Estimated by a model fitted to DFT

HfO2 in Pca21, S on O's site next to interstitial Fe | surrogate HSE | pair binding energy for S_O⁰ + Fe_i³⁺ -> (S_O–Fe_i)³⁺ (positive means attraction): 0.54 eV
monoclinic zirconia in P2_1/c, No. 14, complex formed by a La substitutional on Zr and a W substitutional on Zr | surrogate HSE | pair binding energy for La_Zr⁻ + W_Zr⁻ -> (La_Zr–W_Zr)²⁻ (positive means attraction): 0.01 eV